orthorhombic Mg3Ga5BiB2Ru2Rh [No. 38] / ML-DFT (r2SCAN) / Debye temperature: 376 K
rhombohedral Zn4SeO3 [No. 160] / ML-DFT (r2SCAN) / largest longitudinal d: 5.3 pC/N
Nb36OsGe23 [R3m] / ML-DFT (r2SCAN) / Young's modulus: 254 GPa
trigonal Sn3OsRu5Mn3 [No. 156] / ML-DFT (r2SCAN) / resistivity times mean free path along worst axis: 41.9 ×10⁻¹⁶ Ω m²
HgZnTe2 [Cm] / ML-r²SCAN+rVV10 / elastic constant (C12): 26 GPa
monoclinic nickel orthosilicate [No. 12] / ML-r²SCAN+U shifted to the HSE06 gap / birefringence at 589 nm: 0.035
Mg2Zn4Ge6Sb9P3 [C2] / ML-r²SCAN+rVV10 / Debye temperature: 276 K
monoclinic SnP10N2H8Br2 [No. 12] / ML-r²SCAN+rVV10 and r²SCAN / total infrared intensity: 2859 km/mol